Estimates, from a fitted model

For each compound: ML-estimated workfunction [eV]; ML-estimated mean atomic volume [Å³]; ML-estimated elastic modulus E [GPa]; ML-estimated thermal conductivity [W/(m K)]
CdB2O4, 4.91 9.8 170 6.7
Ta1.03Se0.4S1.6, 5.79 19.9 81 10.1
Sr2AsBr, 3.46 33 50 1.95